Surrogate-model predictions

Q: What does estimated r²SCAN+rVV10 give for cubic Li (100) on cubic SrF2 (111) (remark: this method failed a lab check: work of separation)?
A: The work of separation is 0.61 J m-2.

Q: What does estimated r²SCAN+rVV10 give for orthorhombic NiGe (001) on tetragonal CdZnTe2 (100) [zincblende (110)] (remark: this method failed a lab check: work of separation)?
A: The work of separation is 0.77 J m-2.

Q: What does estimated r²SCAN+rVV10 give for cubic K (111) on cubic Nb3Ge (111)?
A: The work of separation is 0.97 J m-2.

Q: What does estimated r²SCAN+rVV10 give for tetragonal TiAl (001) on orthorhombic SrSn (010)?
A: The work of separation is 1.69 J m-2.

Q: What does estimated r²SCAN+rVV10 give for orthorhombic NbB (010) on orthorhombic NiSb2 (010)?
A: The work of separation is 2.9 J m-2.

Q: What does estimated r²SCAN+rVV10 give for tetragonal FePt (101) on hexagonal PtSn (10-10)?
A: The work of separation is 2.2 J m-2.

Task: estimate the estimated r²SCAN+rVV10 result for hexagonal Ti (10-10) on orthorhombic OsSb2 (010) (remark: this method failed a lab check: work of separation).
Answer: work of separation 3.34 J m-2

Q: What does estimated r²SCAN+rVV10 give for Pm-3m ZrIr3(111) on Pmmn CrSBr(001) (remark: this method failed a lab check: work of separation)?
A: The work of separation is 0.58 J m-2.

Q: What does estimated r²SCAN+rVV10 give for rhombohedral AlF3 (0001) on rhombohedral RbLuSe2 (0001)?
A: The work of separation is 0.38 J m-2.

Task: estimate the estimated r²SCAN+rVV10 result for tetragonal Nb4O5 (100) on cubic Ta (110).
Answer: work of separation 4.26 J m-2

Q: What does estimated r²SCAN+rVV10 give for R-3m CuGaO2(11-20) on Pnma SrCaSn(001)?
A: The work of separation is 1.44 J m-2.

Task: estimate the estimated r²SCAN+rVV10 result for Fm-3m Pb(100) on Pm-3m YZn(100).
Answer: work of separation 2.2 J m-2